However they are worded, all statements below give machine-learned estimates of the named method's results, not calculations or measurements. Some random noise has been added.

The value we adopt for the ML-estimated r2SCAN+rVV10 work of separation (relaxed, with the impurity staying on whichever surface gives the lower energy) of a film of NiAl(110) on Ni2Si(210) (Co2Si structure) with Mn at 8.9 atoms per nm² at the interface (remark: this method has passed no lab check, and failed one on pairs that react) is 3.66 J/m2.
In this work, the relaxed work of separation (impurity left on the energetically preferred surface) for the Sn(100)/W-ended WC(0001) (tungsten carbide structure) junction incorporating 5.7e14 atoms/cm² of Cl (remark: this method has passed no lab check, and failed one on pairs that react) at the ML-estimated r2SCAN+rVV10 level is 0.9 J/m².
For Pd(001) in contact with delafossite-type PdCoO2(01-12) across an interface containing S at a dose of 1.2e15 cm^-2 (remark: this method has passed no lab check, and failed one on pairs that react), the work of separation (relaxed, with the impurity staying on whichever surface gives the lower energy) expected from ML-estimated r2SCAN+rVV10 is 1.06 J/m².
The separation energy per unit area (after relaxation, impurity kept on the side that minimizes the energy) obtained with ML-estimated r2SCAN+rVV10 for Ta(110) on scheelite-type LiYF4(101) with N at 0.83 monolayer coverage trapped beneath the film (remark: this method failed a lab check: a work of adhesion's change between two substrates) is 0.5 J/m2.
For the separation energy per unit area (after relaxation, impurity kept on the side that minimizes the energy) for the Ni(001)/baddeleyite-type HfO2(001) stack with 13.3 atoms/nm² of S between the layers (remark: not checked against measurements), the ML-estimated r2SCAN value is 0.3 J/m².
The short answer is that the ML-estimated r2SCAN relaxed separation work for the Ru(0001)-on-tugarinovite-type MoO2(010) interface carrying C at a dose of 9.9e14 cm^-2 (remark: not checked against measurements) is 1.5 J/m².
The table lists the ML-estimated r2SCAN+rVV10 relaxed work of separation (cost per unit area of detaching the film, with the impurity on the more favourable face) for an interface holding 1.3e15 atoms/cm² of B between Pd(001) and ZnO(10-10) (wurtzite structure) (remark: this method failed a lab check: a work of adhesion's change between two substrates) as about 2.8 J/m².
For TiN(001) on C-ended W2C(110) (ζ-Fe2N structure) with 0.44 ML of B where the two meet (remark: this method has passed no lab check, and failed one on pairs that react), we find the ML-estimated r2SCAN+rVV10 interfacial work of separation (both surfaces relaxed, impurity retained by the one that binds it more strongly) to be about 2.1 J/m².
The predicted work of separation for the W(110)/Ni2Si(210) (Co2Si structure) stack with 2.4 atoms/nm² of B between the layers (remark: not checked against measurements), using ML-estimated r2SCAN, is 4.0 J/m².
